Estimates, from a fitted model

# ML-estimated bandgap [eV]; ML-estimated melting point [kelvin]
La3AgGeSe7: 1.98 1500
H24PdBr2N8: 2.95 460
Ga2GeS3: 2.31 1200
Ga0.92In0.08N: 2.97 2100
Ag2SnTe3 (Cmc2_1): 0.32 830
PF3: 7.72 180
Sr2LiFe2N3: 0.72 1400
ZrSeO (P4/nmm): 2.08 2000
KBiH2Br5.87I0.13: 2.71 510
HgBi4Eu0.4Ba1.6Se9: 0.82 1100
KGaS2 (R-3m): 3.55 1200
In3AgSe1.5Te3.5: 0.86 1100
RbAlCl4: 7.31 550
Ca10Si16(Rh2O17)3: 2.96 1700
FeAgOS: 1.11 1200
CsI4Au (P2_1/c): 1.26 640
Lu0.94Eu0.06PO4: 8.53 1900
Rb2NaEuCl6: 3.05 980
SrAgSbSe3: 1.43 1000
Li2SiS3: 4.18 1100
Cs2NbAg0.4Au0.6S4: 2.40 1100
Na0.3Li0.7AsSe2: 1.47 710
GaSiAgS4: 3.44 1100
Zr0.85Sn0.15SSe: 1.11 1400